ML-HSE06 hybrid DFT predicts that Ce3PoTe2F3 in P-6m2 has an estimated electronic band gap of 1.49 eV. ML-QSGW gives HfSiCO₆ in P2₁ an estimated electronic band gap of 9.75 eV. ML-HSE06 hybrid DFT predicts that Ga3(As4O6)(AsO4)3 in P-43n has an estimated electronic band gap of 5.20 eV. ML-HSE06 hybrid DFT gives PdAlPaO6 in P312 an estimated electronic band gap of 3.13 eV.